ordered K0.5Na1.5WBr1.5Cl4.5 (P42/mnm) by ML-r2SCAN+U -> hole mass (along c) 6 m_e